Calculated results with some random noise added

Calculations on Au_i diffusion in bulk 2H-Se2W (q = +1) with approximate r²SCAN (remark: r2SCAN's barrier changed by -0.12 eV from the smaller supercell to the larger, so it may not be converged in the cell's size) yield a migration energy in the (0 0 1) plane of 0.37 eV.